Chapter 3 focuses on Ag1.8905I0.0995S, with an ML-estimated thermal conductivity of 0.36 W m⁻¹ K⁻¹.